a (103)-oriented Ac2Al9 surface (I4/mmm, no. 139) was studied in ML-r2SCAN, where its surface formation energy equals 0.93 J/m2.